Surrogate-model predictions

a film of CuAl2 (101) on Ni2Ge (100) was studied in ML-predicted r²SCAN+rVV10, where its work of separation W_sep equals 2.81 J m⁻².
Within ML-predicted r²SCAN+rVV10, Fd-3m ZrW2(110) on P6422 TaSi2(10-10) is found to have a work of separation W_sep of 5.29 J m⁻².
a film of Y2C3 (110) on LiI (110) was studied in ML-predicted r²SCAN+rVV10 (remark: this method failed a lab check: work of separation), where its work of separation W_sep equals 0.83 J m⁻².
a film of FePt (101) on TaB2 (0001) was studied in ML-predicted r²SCAN+rVV10, where its work of separation W_sep equals 5.02 J m⁻².
Within ML-predicted r²SCAN+rVV10, a film of CoSi2 (110) on BaCO3 (001) (remark: this method failed a lab check: work of separation) is found to have a work of separation W_sep of 0.42 J m⁻².
Pm-3m MgAu(110) on R-3m NaInS2(10-14) was studied in ML-predicted r²SCAN+rVV10 (remark: this method failed a lab check: work of separation), where its work of separation W_sep equals 0.75 J m⁻².
Within ML-predicted r²SCAN+rVV10, Pt(111) on LaPO4(010) (monazite structure) (remark: this method failed a lab check: a work of adhesion's change between two substrates) is found to have a work of separation W_sep of 0.7 J m⁻².
Within ML-predicted r²SCAN+rVV10, I4/mmm TiAl3(101) on Pnnm PtGe2(101) is found to have a work of separation W_sep of 2.94 J m⁻².
Within ML-predicted r²SCAN+rVV10, a film of Zr (0001) on Sb2Te3 (0001) (remark: this method failed a lab check: work of separation) is found to have a work of separation W_sep of 1.97 J m⁻².
Fe(110) on Mo-ended Mo2B(001) (CuAl2 structure) was studied in ML-predicted r²SCAN+rVV10 (remark: this method has passed no lab check, and failed one on pairs that react), where its work of separation W_sep equals 5.01 J m⁻².
a film of Ta3AlC2 (0001) on SrCO3 (001) was studied in ML-predicted r²SCAN+rVV10 (remark: this method failed a lab check: work of separation), where its work of separation W_sep equals 1.07 J m⁻².
a film of Pt2Si (101) on As2Te3 (001) was studied in ML-predicted r²SCAN+rVV10 (remark: this method failed a lab check: work of separation), where its work of separation W_sep equals 1.15 J m⁻².
P6/mmm ThNi2(10-10) on P-3m1 Sc2C(01-11) was studied in ML-predicted r²SCAN+rVV10, where its work of separation W_sep equals 3.43 J m⁻².
Within ML-predicted r²SCAN+rVV10, Pb(111) on Re-ended ReB2(0001) (rhenium diboride structure) (remark: this method has passed no lab check, and failed one on pairs that react) is found to have a work of separation W_sep of 2.55 J m⁻².
a film of TiN (100) on CaO2 (001) was studied in ML-predicted r²SCAN+rVV10 (remark: this method failed a lab check: work of separation), where its work of separation W_sep equals 1.6 J m⁻².
Within ML-predicted r²SCAN+rVV10, a film of YGe3 (010) on TlInSe2 (110) (remark: this method failed a lab check: work of separation) is found to have a work of separation W_sep of 1.64 J m⁻².